Machine-learning estimates for possibly hypothetical materials

At the ML-r2SCAN level, Sb and Li on each other's sites in Li3Mn4Co5Sb4 (space group P-43m) (charge: 0) shows a defect formation energy E_form of a closely spaced antisite pair of 1.92 eV. At the ML-r2SCAN level, O6PdRb2Tl2 (space group C2/m) shows a hole mass of 2.99 mₑ.